Formula, Symmetry, System, Theory, Remark, Result
rhombohedral Mo2AsPO2F18, R-3, -, ML-r2SCAN+rVV10, without LO-TO splitting, highest optical phonon frequency at Γ 1127 cm⁻¹
Pm-3m ZrRu(110) contact on P63/mmc K3P(10-10), -, -, ML-r2SCAN+rVV10 with HSE06 band edges, this method failed a lab check, electron injection barrier 0.04 eV
monolayer SnS on RhTe2, -, -, ML-r2SCAN+rVV10, -, unrelaxed interfacial cleavage energy 0.40 J m-2
monoclinic Gd2O3, P21/m, Va_O, ML-DD-RSH-CAM, further charges may be stable, (0/+) defect level above the top of the valence band 4.94 eV
monoclinic SrMgBiSbO6 (101), P21, -, ML-r2SCAN, -, specific surface energy 1.13 J m-2
monoclinic HgTiO3, P21/c, -, ML-r2SCAN, -, ΔE_f -2.13 eV per atom
Pd(001) bonded to Ta-terminated Ta2B(001), -, -, ML-r2SCAN+rVV10, this method failed a lab check, work of separation (WoS) 5.69 J m-2
I4/mmm Sr2TiO4(001)/Pbca ZnSb(001), -, -, ML-r2SCAN+rVV10 with HSE06 band edges, -, valence-band offset (Sr2TiO4 minus ZnSb) -2.56 eV
monoclinic Yb(BrSe3)3, P21/c, -, ML-r2SCAN, -, ΔE_f -0.41 eV per atom
monoclinic Cs3BaZrSbTe3, P21/c, Va_Te, ML-r2SCAN with HSE06 band edges, further charges may be stable, (−/0) defect level above the top of the valence band 2.13 eV
monoclinic ordered WSe0.5S1.5, Pm, T/K = 300, ML-r2SCAN+rVV10, -, isotope-pure lattice thermal conductivity (LTC) 75 W m⁻¹ K⁻¹
orthorhombic In4As3Se (010), Cmmm, -, ML-RPBE, -, DFT-RPBE adsorption energy E_ads of H 0.30 eV
monolayer GaSe on 1T-TaS2, -, -, ML-r2SCAN+rVV10 with HSE06 band edges, this method failed a lab check, electron injection barrier 1.79 eV
Sc2InN, Cmcm, "neutral In vacancy, In-rich", ML-r2SCAN, -, ΔE_f 1.70 eV
orthorhombic LiSr3In, Pnma, -, ML-r2SCAN, -, bulk modulus 17.5 GPa
orthorhombic TbTcAl, Imma, "Al–Tb exchange defect, charge: 0", ML-r2SCAN, -, antisite pair formation energy (nearby sites) 1.96 eV